Estimated by a model fitted to DFT

{"formula": "GaSb", "sg": "F-43m", "case": "Mn migration by the interstitial mechanism, zinc-blende, charge +1", "xc": "surrogate HSE06", "hopping barrier for long-range diffusion [eV]": 0.62}
{"formula": "zinc-blende AlAs", "sg": "F-43m", "case": "nearest-neighbour pair of the Mn_Al substitutional defect and La on the Al sublattice", "xc": "surrogate HSE06", "energy gain upon La_Al(0) + Mn_Al(0) → La_Al–Mn_Al(0) [eV]": 0.19}
{"formula": "wurtzite GaN", "case": "one C atom in an interstitial position next to substitutional Y on the Ga site", "xc": "ML-predicted HSE06", "binding energy for all-neutral constituents [eV]": 0.39}
{"formula": "α-quartz SiO2", "case": "As_O-P_O pair", "xc": "ML-predicted HSE06", "fixed-charge binding energy for As_O(-1) + P_O(0) → As_O–P_O(-1) [eV]": 1.46}
{"formula": "β-Ga2O3", "case": "Ni interstitial beside Ti substituting for Ga", "xc": "ML-HSE06", "binding energy of the complex formed via Ti_Ga(+1) + Ni_i(+2) → Ti_Ga–Ni_i(+3) [eV]": -0.86}
{"formula": "InGaZnO4", "sg": "P2/m", "case": "Lu at a site normally held by Zn with Na occupying one In site as its nearest neighbour, an ordered alloy", "xc": "ML-estimated HSE06", "binding energy for all-neutral constituents [eV]": 2.87}
{"formula": "HfSiO4", "sg": "I41/amd", "case": "complex of Al at a site normally held by Si and a single Ga atom replacing Si at nearest-neighbour separation", "xc": "estimated HSE06", "binding energy (positive if they attract) (Al_Si(0) + Ga_Si(+1) → Al_Si–Ga_Si(+1)) [eV]": 0.59}
{"formula": "bulk 2H-WSe2", "case": "interstitially diffusing Br in the +3 charge state", "xc": "ML-predicted r2SCAN", "migration barrier [eV]": 1.29}
{"formula": "In2O3", "sg": "Ia-3", "case": "+4 state of Mo interstitial, bixbyite", "xc": "ML-estimated r2SCAN", "migration barrier [eV]": 1.66}
{"formula": "HfO2", "case": "-2 state of Te in interstitial configuration, polar orthorhombic", "xc": "ML-estimated r2SCAN", "diffusion barrier [eV]": 1.2}
{"formula": "zinc-blende CdTe", "case": "W at a Cd site paired with an extra, interstitial Ni atom", "xc": "ML-HSE06", "binding energy (Fermi level at the valence band's top) [eV]": -0.82}
{"formula": "4H-SiC", "sg": "P63mc", "case": "F_C-Hf_C complex", "xc": "estimated HSE06", "binding energy at E_F = mid-gap [eV]": 1.66}
{"formula": "SiGe, ordered as zinc blende (the real alloy is random)", "case": "Se substituting for Ge with Fe occupying one Ge site as its nearest neighbour", "xc": "ML-estimated HSE06", "remark": "shallow levels aren't counted", "energy of the +2/+1 transition above the valence band top [eV]": 0.64}
{"formula": "sinoite (Si2N2O)", "case": "first-neighbour pair formed by C at a site normally held by N and the Fe_i defect", "xc": "estimated HSE06", "binding energy for E_F pinned at mid-gap [eV]": 1.64}
{"formula": "h-BN", "sg": "P63/mmc", "case": "Fe at a site normally held by B in the first coordination shell of K at an interstitial site", "xc": "ML-predicted HSE06", "binding energy of the +1 complex [eV]": 0.68}
{"formula": "rhombohedral LaAlO3", "sg": "R-3c", "case": "complex of Ba in place of one La atom and a Ti atom occupying an Al site", "xc": "surrogate HSE06", "energy released by the reaction Ba_La(-1) + Ti_Al(+1) → Ba_La–Ti_Al(0) [eV]": 0.21}
{"formula": "HfZrO4", "sg": "Pc", "case": "first-neighbour pair formed by interstitial O and the Re_Zr substitutional defect, an ordered alloy", "xc": "ML-estimated HSE06", "binding energy evaluated at mid-gap [eV]": 1.08}
{"formula": "hexagonal La2O3", "case": "Nb on La's site next to P on O's site", "xc": "ML-estimated HSE06", "remark": "shallow levels aren't counted", "location of ε(-2/-3) above the valence band edge [eV]": 5.12}
{"formula": "θ-Al2O3", "case": "Sn at a site normally held by Al immediately neighbouring a vacant Al site", "xc": "estimated HSE06", "pair binding energy (Sn_Al(+1) + v_Al(-1) → Sn_Al–v_Al(0)) [eV]": 0.67}
{"formula": "GeO2", "sg": "P3121", "case": "mobile interstitial Cr carrying total charge 0, α-quartz", "xc": "ML-r2SCAN", "migration barrier [eV]": 1.08}
{"formula": "wurtzite BeO", "sg": "P63mc", "case": "nearest-neighbor pair of Zn on the Be site and a Sb atom occupying a Be site", "xc": "estimated HSE06", "remark": "shallow levels aren't counted", "thermodynamic -1/-3 level above the valence band [eV]": 8.52}
{"formula": "Sc2O3", "sg": "Ia-3", "case": "vacancy-mediated Te_O (V_O partner) in the +2 charge state, bixbyite", "xc": "ML-r2SCAN", "kinetic barrier to long-range diffusion [eV]": 2.59}
{"formula": "YOF", "sg": "R-3m", "case": "Nb_Y bound to a nearest-neighbour Y vacancy [-1], rhombohedral", "xc": "surrogate HSE06", "migration enthalpy [eV]": 3.45}
{"formula": "rock-salt MgO", "case": "N_O substitution paired with Nb substituting for Mg", "xc": "ML-estimated HSE06", "remark": "shallow levels aren't counted", "transition level below conduction band (+1/0) [eV]": 1.93}